## monoclinic ordered Sc$_{0.125}$Ga$_{0.875}$N [Cm], substitutional Si on the Ga site (Si$_\text{Ga}$)
ML-DD-RSH-CAM results
remark: further charges may be stable
transition level above valence band (+1/0): 3.80 eV

## tetragonal MoTa$_8$ [I4/mmm], (100)-oriented surface
ML-DFT-r2SCAN results
surface energy: 2.80 J/m²

## film of Zr(0001) on corundum-type Ga$_2$O$_3$(01$\bar{1}$2)
ML-r2SCAN+rVV10 with HSE06 band edges results
electron barrier: 0.43 eV

## AcIn17Al6O36 [P1]
ML-DFT-r2SCAN results
estimated band gap: 2.34 eV

## Hf3Pt2 [P4/mmm]
ML-DFT-r2SCAN results
plasma frequency: 4.47 eV

## Ni$_3$V/a-ZrO$_2$ stack
ML-DFT-r2SCAN results
remark: a learned potential made the glass; this method failed a lab check
effective work function: 4.29 eV

## VIr/Si(100) interface, with segregated Ca
ML-DFT-r2SCAN results
interface energy: 0.27 J/m²

## Ba8Ga4Rh4Se15O5 [Cmc21]
ML-DFT-HSE06 results
estimated band gap: 1.63 eV

## monoclinic Eu$_2$IrZn$_3$ [Cm]
ML-DFT-r2SCAN results
plasma frequency: 2.75 eV

## tetragonal zinc tetraphosphide [P4$_1$2$_1$2], (201)-oriented surface
ML-DFT-r2SCAN results
ionization energy: 5.09 eV

## AlGa3Cu3NiBi4Pd4 [P1, triclinic]
ML-DFT-r2SCAN results
bulk modulus: 100 GPa

## monoclinic Lu$_2$O$_6$W [P2/c], vacant O site (Vac$_\text{O}$)
ML-r2SCAN with HSE06 band edges results
remark: further charges may be stable
transition level above valence band (+1/0): 3.78 eV

## monoclinic Mg$_2$MoNb$_3$Zn$_6$ [C2/c], (11$\bar{1}$)-oriented surface
ML-RPBE results
adsorption energy of Cl by RPBE: -1.93 eV

## CuAu(001) contact on La$_2$SiO$_5$(100)
ML-r2SCAN+rVV10 with HSE06 band edges results
remark: this method failed a lab check
electron barrier: 2.11 eV

## monoclinic C$_8$H$_{11}$N$_3$O$_4$ [P2$_1$], substitutional F on the O site (F$_\text{O}$), at the chemical potential limit most favorable to the defect
ML-r2SCAN with HSE06 band edges results
remark: further charges may be stable
formation energy with Fermi level in mid gap: 1.66 eV

## GdSiSe3 [Pnma], (301) surface
ML-DFT-r2SCAN results
surface energy: 0.38 J/m²